ML-r²SCAN with hybrid band edges predicts that amorphous Si0.9P0.1O2.05 on GaN (remark: a learned potential made the glass; this method failed a lab check) has an electron tunneling barrier of 4.0 eV. ML-r²SCAN with hybrid band edges predicts that SiGe covered by a-Zr0.9Mg0.1O1.38N0.35 (remark: a learned potential made the glass; this method failed a lab check) has an electron tunneling barrier of 1.2 eV. ML-r²SCAN with hybrid band edges gives amorphous Si0.9La0.1O1.67N0.19 on 4H-SiC (remark: a learned potential made the glass; this method failed a lab check) an electron tunneling barrier of 2.7 eV. ML-r²SCAN with hybrid band edges predicts that 4H-SiC covered by a-Hf0.6As0.4O1.6N0.4 (remark: a learned potential made the glass; this method failed a lab check) has an electron tunneling barrier of 0.6 eV. ML-r²SCAN with hybrid band edges gives 1L MoTe2 covered by a-SrTiO3 (remark: a learned potential made the glass; this method failed a lab check) an electron tunneling barrier of 2.5 eV. ML-r²SCAN with hybrid band edges predicts that InGaSb2 covered by a-SnO2 (remark: a learned potential made the glass; this method failed a lab check) has an electron tunneling barrier of -0.3 eV. ML-r²SCAN with hybrid band edges gives 4H-SiC covered by a-SiO2 (remark: a learned potential made the glass; this method failed a lab check) an electron tunneling barrier of 3.1 eV. ML-r²SCAN with hybrid band edges gives GaN covered by a-Si0.7P0.3O2.15 (remark: a learned potential made the glass; this method failed a lab check) an electron tunneling barrier of 4.2 eV. ML-r²SCAN with hybrid band edges predicts that GaN covered by a-P0.7Pr0.3O2.2 (remark: a learned potential made the glass; this method failed a lab check; 4f levels left out) has an electron tunneling barrier of 4.1 eV. ML-r²SCAN with hybrid band edges predicts that GaN covered by a-B0.8Ba0.2O1.02N0.25 (remark: a learned potential made the glass; this method failed a lab check) has an electron tunneling barrier of 3.2 eV. ML-r²SCAN with hybrid band edges gives GaN covered by a-Tm0.8Al0.2O1.5 (remark: a learned potential made the glass; this method failed a lab check; 4f levels left out) an electron tunneling barrier of 1.6 eV. ML-r²SCAN with hybrid band edges predicts that AlGaAs2 covered by a-Zr0.6Al0.4O1.8 (remark: a learned potential made the glass; this method failed a lab check) has an electron tunneling barrier of 1.1 eV. ML-r²SCAN with hybrid band edges gives amorphous B0.6Si0.4O1.03N0.44 on GaN (remark: a learned potential made the glass; this method failed a lab check) an electron tunneling barrier of 4.1 eV. ML-r²SCAN with hybrid band edges gives amorphous Nd0.5Sc0.5O1.29N0.14 on 4H-SiC (remark: a learned potential made the glass; this method failed a lab check; 4f levels left out) an electron tunneling barrier of 0.2 eV. ML-r²SCAN with hybrid band edges gives GaN covered by a-Be0.8Ti0.2O1.2 (remark: a learned potential made the glass; this method failed a lab check) an electron tunneling barrier of 1.6 eV. ML-r²SCAN with hybrid band edges predicts that amorphous BSmO3 on GaN (remark: a learned potential made the glass; this method failed a lab check; 4f levels left out) has an electron tunneling barrier of 2.6 eV. ML-r²SCAN with hybrid band edges gives InAs covered by a-Y2O3 (remark: a learned potential made the glass; this method failed a lab check) an electron tunneling barrier of 3.1 eV. ML-r²SCAN with hybrid band edges gives 4H-SiC covered by a-Be0.6Sn0.4O1.4 (remark: a learned potential made the glass; this method failed a lab check) an electron tunneling barrier of -0.9 eV. ML-r²SCAN with hybrid band edges predicts that GaAs covered by a-Sc0.5Ti0.5O1.07N0.46 (remark: a learned potential made the glass; this method failed a lab check) has an electron tunneling barrier of 0.7 eV. ML-r²SCAN with hybrid band edges gives GaN covered by a-AlLuO3 (remark: a learned potential made the glass; this method failed a lab check) an electron tunneling barrier of 1.9 eV. ML-r²SCAN with hybrid band edges gives GaN covered by a-Mg0.8Al0.2O1.1 (remark: a learned potential made the glass; this method failed a lab check) an electron tunneling barrier of 1.2 eV. ML-r²SCAN with hybrid band edges gives 4H-SiC covered by a-Ta0.6Ge0.4O2.3 (remark: a learned potential made the glass; this method failed a lab check) an electron tunneling barrier of 0.7 eV. ML-r²SCAN with hybrid band edges gives amorphous Si0.5Lu0.5O1.27N0.32 on Si3Ge (remark: a learned potential made the glass; this method failed a lab check) an electron tunneling barrier of 2.2 eV. ML-r²SCAN with hybrid band edges gives Si covered by a-Ti0.8Ge0.2O2 (remark: a learned potential made the glass; this method failed a lab check) an electron tunneling barrier of 0.4 eV. ML-r²SCAN with hybrid band edges predicts that 1L WSe2 covered by a-B0.6P0.4S1.9 (remark: a learned potential made the glass; this method failed a lab check) has an electron tunneling barrier of 1.2 eV. ML-r²SCAN with hybrid band edges gives GaN covered by a-TiSnO4 (remark: a learned potential made the glass; this method failed a lab check) an electron tunneling barrier of 0.2 eV. ML-r²SCAN with hybrid band edges gives 1L WS2 covered by a-Hf0.6Ta0.4O2.2 (remark: a learned potential made the glass; this method failed a lab check) an electron tunneling barrier of 1.3 eV. ML-r²SCAN with hybrid band edges gives GaN covered by a-Hf0.7Lu0.3O1.85 (remark: a learned potential made the glass; this method failed a lab check) an electron tunneling barrier of 1.8 eV. ML-r²SCAN with hybrid band edges gives SiGe3 covered by a-Y0.8Zn0.2O1.2N0.13 (remark: a learned potential made the glass; this method failed a lab check) an electron tunneling barrier of 1.7 eV. ML-r²SCAN with hybrid band edges gives 1L MoS2 covered by a-Ca0.6Er0.4O1.2 (remark: a learned potential made the glass; this method failed a lab check; 4f levels left out) an electron tunneling barrier of 3.3 eV. ML-r²SCAN with hybrid band edges gives amorphous Nd0.7Al0.3O1.09N0.27 on monolayer MoTe2 (remark: a learned potential made the glass; this method failed a lab check; 4f levels left out) an electron tunneling barrier of 2.4 eV. ML-r²SCAN with hybrid band edges predicts that GaAs covered by a-Pr0.8Sc0.2O1.5 (remark: a learned potential made the glass; this method failed a lab check; 4f levels left out) has an electron tunneling barrier of 1.9 eV.